Surrogate-model predictions

A lithium interstitial defect next to cadmium replacing hafnium in monoclinic HfO2 was studied in surrogate HSE06, where its binding energy (positive if they attract) (Cd_Hf(-1) + Li_i(+1) → Cd_Hf–Li_i(0)) equals 0.73 eV.